| formula | space group | functional | cohesion energy calculated with SO coupling [eV per atom] |
|---|---|---|---|
| GaNi6Ca | P4/mmm | ML-DFT (r2SCAN) | 4.15 |
| TlLi2Na4Rb2I9 | Cmcm | ML-r2SCAN+rVV10 | 2.58 |
| IrAc2SrO6 | Pca21 | ML-DFT (r2SCAN) | 5.95 |
| In2AuAl3 | Cmmm | ML-DFT (r2SCAN) | 3.12 |
| Ga3Pt12Ni | P4/mmm | ML-DFT (r2SCAN) | 5.00 |
| Y3Ni2Na | P4/mmm | ML-DFT (r2SCAN) | 3.91 |
| ZrAg2SrF8 | Pmmm | ML-DFT (r2SCAN) | 4.83 |
| In9YSr5Sb3S18 | Pmmn | ML-r2SCAN+rVV10 | 3.97 |
| Bi2BSe2BrCl4 | P-1 | ML-r2SCAN+rVV10 | 3.02 |
| Ti8VSb2 | Immm | ML-DFT (r2SCAN) | 4.51 |
| GaBe2Sc2Zr12MgC6 | P4/mmm | ML-DFT (r2SCAN) | 6.18 |
| Ca2La3Ge4Ir9 | Amm2 | ML-DFT (r2SCAN) | 5.64 |
| MgPtRh | P-3 | ML-DFT (r2SCAN) | 4.59 |
| Ag7Cd7MnCs9Se16 | Cmme | ML-r2SCAN+rVV10 | 2.98 |
| AlNb2Ti6 | C2/m | ML-DFT (r2SCAN) | 4.98 |
| W12Ga10Cr2Ta3 | I4/mmm | ML-DFT (r2SCAN) | 5.52 |
| AgInSn3 | C2/m | ML-DFT (r2SCAN) | 2.73 |
| Pt2Ru6Mo2Al3La | Pmmn | ML-DFT (r2SCAN) | 5.70 |
| Sr6ZnGa2Au | F222 | ML-DFT (r2SCAN) | 2.52 |
| IrScK2I6 | R3 | ML-r2SCAN+rVV10 | 3.08 |
| Ga2Si7Te3SeI6 | Imm2 | ML-r2SCAN+rVV10 | 3.13 |
| Hf3Y5S8 | Cm | ML-DFT (r2SCAN) | 5.84 |
| LiHfIrSn | F-43m | ML-DFT (r2SCAN) | 5.10 |
| Re16Si7Sn8Ge | I4mm | ML-r2SCAN+rVV10 | 5.72 |
| Yb18Ir3AuF4 | R-3 | ML-DFT (r2SCAN) | 3.87 |
| HfLiNaH6 | P-31c | ML-r2SCAN+rVV10 | 3.06 |
| Mn2TePd6S | C2/c | ML-DFT (r2SCAN) | 3.96 |
| CrGeS3 | I212121 | ML-r2SCAN+rVV10 | 3.98 |
| ZrAgSn2 | P4/mmm | ML-DFT (r2SCAN) | 3.85 |
| Bi12O20Se | I23 | ML-DFT (r2SCAN) | 3.49 |
| Bi2Sr2O2S3 | C2/m | ML-r2SCAN+rVV10 | 4.19 |
| Bi2CaYb3 | Ibam | ML-r2SCAN+rVV10 | 3.08 |